Approximate values from a learned model for known or invented materials (not calculations)

With ML-r2SCAN+rVV10 with HSE06 band edges, we obtain for cubic CdS(110) covered by La10Si8O3(10-10) (remark: this method failed a lab check) a barrier height ΦBn of 0.00 eV.
With ML-r2SCAN+rVV10 with HSE06 band edges, we obtain for Cmcm TiSi2(010) on Pnma BaI2(100) (remark: this method failed a lab check) a barrier height ΦBn of 1.09 eV.
Calculations on K3Sb(0001) covered by Cu(111) with ML-r2SCAN+rVV10 with HSE06 band edges (remark: this method failed a lab check) yield a barrier height ΦBn of -0.03 eV.
With ML-r2SCAN+rVV10 with HSE06 band edges, we obtain for YCuO2(11-22) covered by LaRu2(111) (remark: this method failed a lab check) a barrier height ΦBn of 1.54 eV.
Calculations on tetragonal BaTiO3(100) covered by LaMg(100) with ML-r2SCAN+rVV10 with HSE06 band edges (remark: this method failed a lab check) yield a barrier height ΦBn of 0.06 eV.
With ML-r2SCAN+rVV10 with HSE06 band edges, we obtain for LiF(100) covered by Tm(0001), coincidence cell 2 (remark: this method failed a lab check; 4f levels left out) a barrier height ΦBn of 4.02 eV.
Calculations on La2Si2O7(001) covered by Al(111) with ML-r2SCAN+rVV10 with HSE06 band edges (remark: this method failed a lab check) yield a barrier height ΦBn of 2.49 eV.
Calculations on Pnma IrGe(011) on Pca21 HfO2(100) with ML-r2SCAN+rVV10 with HSE06 band edges (remark: this method failed a lab check) yield a barrier height ΦBn of 1.81 eV.